Learned estimates of DFT results for known or invented materials

We ran ML-r2SCAN with hybrid band edges on amorphous Al0.6Hf0.4O1.7 deposited on Ge (remark: a learned potential made the glass; this method failed a lab check) and found that its electron barrier is 2.90 eV.
We ran ML-r2SCAN with hybrid band edges on amorphous Fe0.8Y0.2O1.5 deposited on GaN (remark: a learned potential made the glass; this method failed a lab check) and found that its electron barrier is 0.99 eV.
We ran ML-r2SCAN with hybrid band edges on amorphous N0.6Zr0.4O1.7 deposited on 1L MoSe2 (remark: a learned potential made the glass; this method failed a lab check) and found that its electron barrier is 0.67 eV.
We ran ML-r2SCAN with hybrid band edges on amorphous Lu0.7Si0.3O1P0.43 on 4H-SiC (remark: a learned potential made the glass; this method failed a lab check) and found that its electron barrier is 0.58 eV.
When amorphous Be0.7Si0.3O1.3 deposited on Si is calculated with ML-r2SCAN with hybrid band edges (remark: a learned potential made the glass; this method failed a lab check), the electron barrier is 2.59 eV.
When amorphous Ge0.7Y0.3O1.85 deposited on GaN is calculated with ML-r2SCAN with hybrid band edges (remark: a learned potential made the glass; this method failed a lab check), the electron barrier is 1.18 eV.
When amorphous Zr0.8Hf0.2O1.22N0.52 deposited on SiGe is calculated with ML-r2SCAN with hybrid band edges (remark: a learned potential made the glass; this method failed a lab check), the electron barrier is 0.99 eV.
We ran ML-r2SCAN with hybrid band edges on amorphous Si0.8Ti0.2O2 deposited on GaN (remark: a learned potential made the glass; this method failed a lab check) and found that its electron barrier is 2.43 eV.
We ran ML-r2SCAN with hybrid band edges on amorphous Si0.8B0.2O1.38N0.35 deposited on 4H-SiC (remark: a learned potential made the glass; this method failed a lab check) and found that its electron barrier is 2.97 eV.
When amorphous Hf0.9Al0.1O1.95 deposited on 3C-SiC is calculated with ML-r2SCAN with hybrid band edges (remark: a learned potential made the glass; this method failed a lab check), the electron barrier is 2.45 eV.
When amorphous GaO0.91N0.39 deposited on 4H-SiC is calculated with ML-r2SCAN with hybrid band edges (remark: a learned potential made the glass; this method failed a lab check), the electron barrier is -1.25 eV.
We ran ML-r2SCAN with hybrid band edges on amorphous Mg0.8Y0.2O1.1 deposited on Si (remark: a learned potential made the glass; this method failed a lab check) and found that its electron barrier is 1.49 eV.
We ran ML-r2SCAN with hybrid band edges on amorphous Y0.5Hf0.5O1.27N0.32 on Si (remark: a learned potential made the glass; this method failed a lab check) and found that its electron barrier is 1.36 eV.
We ran ML-r2SCAN with hybrid band edges on amorphous Ti0.7Zr0.3O2 deposited on 1L MoTe2 (remark: a learned potential made the glass; this method failed a lab check) and found that its electron barrier is 0.15 eV.
We ran ML-r2SCAN with hybrid band edges on amorphous P0.6Zr0.4O2.3 deposited on 4H-SiC (remark: a learned potential made the glass; this method failed a lab check) and found that its electron barrier is 2.52 eV.
We ran ML-r2SCAN with hybrid band edges on amorphous Sc0.8Ta0.2O1.7 deposited on 1L MoTe2 (remark: a learned potential made the glass; this method failed a lab check) and found that its electron barrier is 1.83 eV.